Properties predicted by machine learning for known or invented materials

1. Mg (0001) contact to SnSe2 monolayer: ML-r2SCAN+rVV10 rigid work of separation 6.53 J/m2
2. Pd (110) contact to Bi2Se3 monolayer: ML-r2SCAN+rVV10 rigid work of separation 2.29 J/m2